{"formula": "melt-quenched amorphous 90.1ZrO2–9.9Al2O3 (mol%)", "xc": "ML-r²SCAN+rVV10", "remark": "a learned potential made the glass", "E [GPa]": 142}
{"formula": "melt-quenched amorphous 36.1Y2O3–61.1SiO2–2.8K2O (mol%)", "xc": "ML-r²SCAN+rVV10", "remark": "a learned potential made the glass", "E [GPa]": 91}
{"formula": "hexagonal Sc2CuSn3(21-30)", "sg": "P6/mmm", "xc": "ML-r²SCAN+rVV10", "surface energy [J m⁻²]": 0.9}
{"formula": "trigonal Cs2C5FrCo6W4O22", "sg": "P3", "xc": "ML-r²SCAN+U", "ΔH_f [eV/atom]": -1.6}